At the ML-r2SCAN meta-GGA level, the (001) surface of La6Y4Al9In6Ru10 (Pnma) shows a WF of 3.2 eV. According to ML-DFT-LDA, the (203) surface of PbSi7 (P42/nmc) has a WF of 4.7 eV. According to ML-r2SCAN meta-GGA, the (10-10) surface of Hf2NbZnCo21Ni3 (P3m1) has a WF of 4.5 eV. According to ML-r2SCAN meta-GGA, the (110) V3Sn2 surface (P4/mbm, #127) has a WF of 4.6 eV. At the ML-r2SCAN meta-GGA level, the (010) surface of Cu4GaBa3Ru4O24 (Immm) shows a WF of 5.9 eV. According to ML-r2SCAN meta-GGA, the (20-1) Bi2RhS4 surface (C2/m, #12) has a WF of 4.5 eV. According to ML-r2SCAN+D4, the (001) copper(I) telluride surface (P4/nmm, #129) has a WF of 4.5 eV. At the ML-DFT (PBEsol) level, the (11-22) Yb5C3 surface (P63/mcm, #193) shows a WF of 2.8 eV.